ML estimates.

Calculations on SrCa3In2Si2N2 (I-42m) with ML-DFT (r2SCAN) yield an estimated band gap of 0.00 eV.